Output of a DFT surrogate for materials that may not exist

Within ML-HSE06 on a learned potential's paths, Sr diffusion via vacancies in SrMoO4 (I41/a, #88) (ion charge: 2, path: the easiest) is found to have a migration energy of 1.84 eV. Within ML-r2SCAN on a learned potential's paths, Mg migration by the vacancy mechanism in Mg (Im-3m) (path: the easiest) is found to have a migration energy of 0.33 eV. Within ML-r2SCAN on a learned potential's paths, Ga migration by the vacancy mechanism in SrGa3 (P63/mmc) (path: the easiest) is found to have a migration energy of 0.41 eV. Li diffusion via vacancies in Li2Ag2TeSe (P-1, #2) (path: the easiest) was studied in ML-r2SCAN+rVV10 on a learned potential's paths, where its migration energy equals 0.32 eV. Ag_i migration in Ag2HfMg (Fm-3m, #225) (path: the easiest) was studied in ML-r2SCAN on a learned potential's paths, where its migration energy equals 0.04 eV. Co migration by the vacancy mechanism in Hf7Co6 (R-3m) (path: the easiest) was studied in ML-r2SCAN on a learned potential's paths, where its migration energy equals 1.75 eV. O diffusion via vacancies in Y2Hf2O7 (Fd-3m, #227) (ion charge: -2, path: the easiest) was studied in ML-r2SCAN on a learned potential's paths, where its migration energy equals 0.68 eV. Within ML-HSE06 on a learned potential's paths, Zn diffusion via vacancies in ZnGeSb2 (I-42d, #122) (ion charge: 2, path: the easiest) is found to have a migration energy of 1.40 eV.